crystal; space group; system; theory; formation energy [eV]
tetragonal Ag2CaGeS4; P42/m; neutral S vacancy, μ_S at the S-rich limit; ML-r2SCAN meta-GGA; 1.53
cubic rhodium zinc silicide (Rh2Zn3Si); Fd-3m; neutral Zn vacancy, μ_Zn at the Zn-rich limit; ML-r2SCAN meta-GGA; 1.17
Cu2GeTe2S; Imm2; neutral S vacancy, S-rich; ML-r2SCAN meta-GGA; 1.86
tetragonal Na4MnP2O7·2H2O; P-4; neutral Na vacancy, μ_Na at the Na-rich limit; ML-r2SCAN+rVV10; 3.27
O6Os2Rb beta-pyrochlore; -; neutral O vacancy, μ_O at the O-rich limit; ML-r2SCAN meta-GGA; 2.63
Ba3Cr2O8; R-3m; neutral Ba vacancy, Ba-rich; ML-r2SCAN+U; 5.14
orthorhombic BaS3Te; Pnma; neutral S vacancy, μ_S at the S-rich limit; ML-r2SCAN meta-GGA; 0.94
monoclinic cadmium beryllium oxide (Cd2BeO3); C2/c; neutral O vacancy, μ_O at the O-rich limit; ML-r2SCAN+U; 3.31
rhombohedral O6RbSe2Y; R-3m; neutral Rb vacancy, μ_Rb at the Rb-rich limit; ML-r2SCAN meta-GGA; 5.50
rhombohedral As2GeZn; R3m; neutral Ge vacancy, μ_Ge at the Ge-rich limit; ML-r2SCAN meta-GGA; 1.24
rhombohedral Cu3SSe3Ta; R3m; neutral Se vacancy, μ_Se at the Se-rich limit; ML-r2SCAN meta-GGA; 3.99
monoclinic C3O8Sr2; P21; neutral Sr vacancy, μ_Sr at the Sr-rich limit; ML-r2SCAN meta-GGA; 11.00
monoclinic aluminum tin selenide (Al2SnSe4); C2/m; neutral Al vacancy, μ_Al at the Al-rich limit; ML-r2SCAN+rVV10; 2.15
tetragonal AgPo2PtS4; P42/m; neutral S vacancy, μ_S at the S-rich limit; ML-r2SCAN meta-GGA; 1.18
cubic Rh-Mn-Ir compound RhMnIr2; Fm-3m; neutral Mn vacancy, μ_Mn at the Mn-rich limit; ML-r2SCAN meta-GGA; 2.88
tetragonal cobalt barium phosphide (Co5Ba2P); I4/mcm; neutral Ba vacancy, μ_Ba at the Ba-rich limit; ML-r2SCAN meta-GGA; 1.49